Predictions of a model fitted to DFT for known or invented materials:

Calculations on LiNd3GeS7 (No. 173) with ML-r2SCAN yield a sum of IR intensities of 5674 km/mol.

Calculations on MgFeGa3 (Immm) with ML-r2SCAN yield an absolute value of the spin polarization at EF of 0.3 %.

Calculations on ZnP2Te (R3m) with ML-r²SCAN+rVV10 yield an estimated volume deformation potential of the minimum direct band gap of -0.34 eV.

With ML-r2SCAN, we obtain for Mg3AlGa8Rh4 (R-3m) a magnetization M of 0.000 Bohr magnetons per atom.

Calculations on Ti8FeRh3 (P4/mmm) with ML-r2SCAN yield an Im ε_inter at ħω = 5 eV of 10.8.

Calculations on RbLuYSbO6 (No. 5) with ML-r²SCAN0 yield a magnetization M of 0.000 Bohr magnetons per atom.

Calculations on HfZnSb (No. 216) with ML-r²SCAN+rVV10 yield a theoretical density of 9.5 g/cc.

With ML-r2SCAN, we obtain for Ba6Y4In4Rh7 (No. 220) a vibrational Helmholtz energy A_vib at 1000 K of -540 meV/atom.

With ML-r2SCAN, we obtain for HfV5P3 (No. 11) an ωp,max of 2.76 eV.

Calculations on Mg2RhGe (No. 194) with ML-r2SCAN yield an Im ε_inter at ħω = 1.5 eV of 16.5.

Calculations on Sr2SnSiN4 (No. 82) with ML-r2SCAN yield a cohesive energy per atom of 4.74 eV/atom.

With ML-r²SCAN with HSE06 band edges, we obtain for F vacancy in CaYSiO4F (C2/c) (in the growth that favours it most) (remark: further charges may be stable) a formation energy (charge +1, Fermi level at VBM) of -3.58 eV.

Calculations on CaMgPtO4 (No. 5) with ML-HSE06 yield an estimated band gap with SOC of 3.45 eV.

With ML-r2SCAN, we obtain for SrMgNi4Sn2 (No. 187) a dip reflectivity R_dip of 39.3 %.

With ML-r²SCAN+U, we obtain for TaMgO4 (No. 12) (for T = 300 K) a wave-like tunneling share of κL in percent of 3.3.

Calculations on LaMgPd2Zn (No. 119) with ML-r2SCAN yield a reflectivity at 550 nm of 53.1 %.

With ML-r2SCAN, we obtain for Be2Sn3Te6F40 (No. 1) an electronic polarisability of 41.3 Å³ per formula unit.

With ML-r2SCAN, we obtain for Bi2HgO4 (C2/m) an estimated volume deformation potential of the minimum direct band gap of 1.66 eV.

Calculations on Sr2CuSbO6 (No. 139) with ML-r2SCAN yield a theoretical density of 6.04 g/cc.

Calculations on Ba9Ir3Ru2Rh4 (No. 65) with ML-r2SCAN yield a visible transmittance T_vis at a film thickness of 10 nm of 28.4 %.

With ML-r2SCAN, we obtain for RaSrZn3In3Pd4 (No. 11) an absorption cross section per unit volume of a small sphere in water from 700 to 1350 nm of 4.22 μm²/μm³.

With ML-r²SCAN + SOC, we obtain for BaSeO4 (Pbcn) a k-linear conduction-band spin-splitting coefficient of 0.0000 eV Å.

Calculations on LaPtGa2Sb (No. 44) with ML-r2SCAN yield an Im ε_inter at ħω = 0.75 eV of 40.3.

With ML-r²SCAN and r²SCAN+rVV10, we obtain for IrBr4 (No. 13) an ionic dielectric constant of 0.99.

Calculations on a vanadium dopant on a Bi site in Bi6ZnO7(PO4)2 (No. 5) (under the most favorable growth conditions for the defect) with ML-r²SCAN with HSE06 band edges (remark: further charges may be stable) yield a formation energy (charge 0, Fermi level at VBM) of 1.72 eV.

Calculations on Zr2TiN3 (R3m) with ML-r2SCAN yield an Im ε_inter at ħω = 1.25 eV of 11.7.

With ML-r2SCAN, we obtain for Sr3La9Zn4As12 (Cm) a speed of longitudinal sound waves of 4.36 km/s.

Calculations on YAgOS (No. 166) with ML-r²SCAN shifted to the HSE06 gap yield an ideal solar cell efficiency for a 0.5 μm thick absorber with direct absorption only of 10.7 %.

With ML-r2SCAN, we obtain for LaPt2 (No. 194) a minimum unscreened plasma energy over polarizations of 2.08 eV.

With ML-r²SCAN shifted to the HSE06 gap, we obtain for SrCaGa2B2O6F4 (No. 190) an E_onset (direct absorption, α = 1/μm) of 7.56 eV.

Calculations on NaMnGaO3 (Cc) with ML-r²SCAN+U yield a Js of 0.000 T.

Calculations on NaTmO2 (No. 14) (for T = 300 K) with ML-r2SCAN yield a median mean free path of heat carriers of 46 nm.